ML-r2SCAN gives Pd4GaSi3 [Cm] a minimum unscreened ħω_p over polarizations of 4.08 eV.